Estimates from a network trained on simulations for real and hypothetical materials (not calculations)

1. LaZn₃As₃ in No. 115, (110) face: ML-r2SCAN+rVV10 VBM depth below vacuum 4.32 eV
2. Mg₃W₂Hf₃N₁₀ in No. 160, (112̄0) face: ML-r²SCAN VBM depth below vacuum 4.45 eV
3. RbInO2 in R-3m, (0001) surface: ML-r2SCAN+rVV10 VBM depth below vacuum 1.54 eV
4. GaVO₄ in No. 36, (010) face: ML-r²SCAN VBM depth below vacuum 8.24 eV
5. Cs₃Bi₂NbV₂O₁₂ in No. 9, (010) face: ML-r²SCAN VBM depth below vacuum 5.22 eV
6. PbBr₂ in No. 164, (0001) face: ML-r2SCAN+rVV10 VBM depth below vacuum 7.11 eV
7. RbPbBr2Cl in P42/m, (121) surface: ML-r2SCAN+rVV10 VBM depth below vacuum 6.31 eV
8. Al4SiCN4 in R3m, (01-12) surface: ML-r²SCAN VBM depth below vacuum 5.00 eV